Predictions of a model fitted to DFT for real and hypothetical materials.

[ML-DFT-PBEsol] VCo4Zn3 (space group P4/mmm), neutral V vacancy, V-rich: E_form = 2.62 eV